Neural-network predictions for real and hypothetical materials (not calculations).

At the ML-r2SCAN with HSE06 band edges level, Cl on S's site in RbAg3S2 in C2/m (remark: further charges may be stable) shows a (+/0) thermodynamic transition level above the valence band edge of 1.13 eV.

At the ML-DFT-HSE06 level, a Ti-for-As substitution (Ti(As)) in Cu₂Si₂As₂SeS in #6 (remark: further charges may be stable) shows a (+/0) thermodynamic transition level above the valence band edge of 0.08 eV.

According to ML-DD-RSH-CAM, H at an interstitial site (Hᵢ) in TbSF in #129 (remark: further charges may be stable; 4f levels left out) has a (+/0) thermodynamic transition level above the valence band edge of 2.58 eV.

According to ML-DD-RSH-CAM, a Fe-for-Mg substitution (Fe(Mg)) in MgTe₂O₅ in #60 (remark: further charges may be stable) has a (+/0) thermodynamic transition level above the valence band edge of 2.07 eV.

At the ML-DFT-HSE06 level, a missing F atom (V(F)) in ErOF in #166 (remark: further charges may be stable; 4f levels left out) shows a (+/0) thermodynamic transition level above the valence band edge of 5.36 eV.

According to ML-DFT-HSE06, a Zr-for-La substitution (Zr(La)) in LaF₃ in #176 (remark: further charges may be stable) has a (+/0) thermodynamic transition level above the valence band edge of 7.67 eV.

At the ML-DFT-HSE06 level, a Sb-for-Sn substitution (Sb(Sn)) in Ti₃Sn₇O₂₀ in #65 (remark: further charges may be stable) shows a (+/0) thermodynamic transition level above the valence band edge of 3.09 eV.

At the ML-r2SCAN with HSE06 band edges level, a Nb-for-Mo substitution (Nb(Mo)) in Al₂Mo₃O₁₂ in #60 (remark: further charges may be stable) shows a (+/0) thermodynamic transition level above the valence band edge of 0.98 eV.

At the ML-r2SCAN+rVV10 with HSE06 band edges level, Ga on Si's site in Al15GaSi4Ge4Se8 in P-1 (remark: further charges may be stable) shows a (+/0) thermodynamic transition level above the valence band edge of 0.13 eV.

According to ML-r2SCAN with HSE06 band edges, N on O's site in Na5Pr4Si4O16F in I-4 (remark: further charges may be stable; 4f levels left out) has a (+/0) thermodynamic transition level above the valence band edge of 1.46 eV.

At the ML-DFT-HSE06 level, a Cl-for-S substitution (Cl(S)) in Mg₂SeS in #156 (remark: further charges may be stable) shows a (+/0) thermodynamic transition level above the valence band edge of 3.73 eV.

At the ML-DD-RSH-CAM level, a N-for-O substitution (N(O)) in Sr₄Hf₃SnO₁₂ in #2 (remark: further charges may be stable) shows a (+/0) thermodynamic transition level above the valence band edge of 2.43 eV.

At the ML-r2SCAN with HSE06 band edges level, H at an interstitial site (Hᵢ) in Ra(P₃)₂ in #11 (remark: further charges may be stable) shows a (+/0) thermodynamic transition level above the valence band edge of 1.13 eV.

According to ML-DFT-HSE06, a missing As atom (V(As)) in CdIn₂GeAs₄ in #121 (remark: further charges may be stable) has a (+/0) thermodynamic transition level above the valence band edge of 0.46 eV.

According to ML-DD-RSH-CAM, Re on Mo's site in ZnMo2O7 in P21 (remark: further charges may be stable) has a (+/0) thermodynamic transition level above the valence band edge of 4.68 eV.

At the ML-r2SCAN with HSE06 band edges level, an O-for-As substitution (O(As)) in Mg₂Si₂As₃P in #5 (remark: further charges may be stable) shows a (+/0) thermodynamic transition level above the valence band edge of 0.83 eV.

At the ML-DFT-HSE06 level, H at an interstitial site (Hᵢ) in CdIn₄As₄S in #160 (remark: further charges may be stable) shows a (+/0) thermodynamic transition level above the valence band edge of 0.48 eV.

At the ML-r2SCAN with HSE06 band edges level, O vacancy in LaAl(BO3)2 in C2/c (remark: further charges may be stable) shows a (+/0) thermodynamic transition level above the valence band edge of 3.83 eV.

At the ML-DD-RSH-CAM level, a Co-for-Nb substitution (Co(Nb)) in CuNbO₃ in #12 (remark: further charges may be stable) shows a (+/0) thermodynamic transition level above the valence band edge of 0.28 eV.

At the ML-DFT-HSE06 level, interstitial O in Ca4Sb2W3O18 in P4/nbm (remark: further charges may be stable) shows a (+/0) thermodynamic transition level above the valence band edge of 1.43 eV.

At the ML-r2SCAN with HSE06 band edges level, a missing Na atom (V(Na)) in Na₂LiGaP₂ in #72 (remark: further charges may be stable) shows a (+/0) thermodynamic transition level above the valence band edge of 0.01 eV.

At the ML-r2SCAN+rVV10 with HSE06 band edges level, an In interstitial (Inᵢ) in In₈As₇P in #216 (remark: further charges may be stable) shows a (+/0) thermodynamic transition level above the valence band edge of 0.47 eV.

At the ML-DFT-HSE06 level, a Br-for-S substitution (Br(S)) in TlBi₃SeS₈ in #36 (remark: further charges may be stable) shows a (+/0) thermodynamic transition level above the valence band edge of 1.15 eV.

At the ML-r2SCAN+rVV10 with HSE06 band edges level, a Se interstitial (Seᵢ) in Bi₂SbSe₅ in #12 (remark: further charges may be stable) shows a (+/0) thermodynamic transition level above the valence band edge of 0.40 eV.

At the ML-r2SCAN+rVV10 with HSE06 band edges level, a missing S atom (V(S)) in AgSc₅S₈ in #111 (remark: further charges may be stable) shows a (+/0) thermodynamic transition level above the valence band edge of 1.49 eV.

According to ML-DFT-HSE06, a Ge-for-Ga substitution (Ge(Ga)) in GaAlP₂ in #160 (remark: further charges may be stable) has a (+/0) thermodynamic transition level above the valence band edge of 2.18 eV.

At the ML-DD-RSH-CAM level, a Na interstitial (Naᵢ) in NaTa₃O₈ in #63 (remark: further charges may be stable) shows a (+/0) thermodynamic transition level above the valence band edge of 5.81 eV.

At the ML-r2SCAN with HSE06 band edges level, a Ru-for-Ga substitution (Ru(Ga)) in tetragonal double perovskite Sr₂GaSbO₆ (remark: further charges may be stable) shows a (+/0) thermodynamic transition level above the valence band edge of 2.35 eV.

At the ML-DFT-HSE06 level, a C-for-O substitution (C(O)) in Li₂TaNbO₆ in #146 (remark: further charges may be stable) shows a (+/0) thermodynamic transition level above the valence band edge of 3.56 eV.

At the ML-DFT-HSE06 level, a La interstitial (Laᵢ) in BaLaAgS₃ in #63 (remark: further charges may be stable) shows a (+/0) thermodynamic transition level above the valence band edge of 2.47 eV.

At the ML-DFT-HSE06 level, a Tm-for-Zn substitution (Tm(Zn)) in AgZn₂InS₄ in #121 (remark: further charges may be stable; 4f levels left out) shows a (+/0) thermodynamic transition level above the valence band edge of 2.17 eV.

At the ML-r2SCAN with HSE06 band edges level, a Br-for-O substitution (Br(O)) in minrecordite CaZn(CO₃)₂ (remark: further charges may be stable) shows a (+/0) thermodynamic transition level above the valence band edge of 4.08 eV.